Estimates from a network trained on simulations for known or invented materials (not calculations):

We ran ML-r²SCAN on amorphous Si0.33B0.33Bi0.22Mg0.12O1.605 (remark: a learned potential made the glass) and found that its zero-frequency dielectric constant is 8.3.
We ran ML-r²SCAN on amorphous Nb0.56Si0.24Hf0.17P0.03O2.295 (remark: a learned potential made the glass) and found that its zero-frequency dielectric constant is 13.8.